ML estimates for possibly hypothetical materials (not simulated directly)

When zinc diphosphide [Pna21] is calculated with ML-r²SCAN, the maximum energy harvesting figure of merit is 0.04 GPa.